Output of a DFT surrogate for real and hypothetical materials (not calculations):

When PbSO3 [Pnma, orthorhombic] is calculated with ML-HSE, the predicted least direct gap with spin-orbit coupling is 4.31 eV.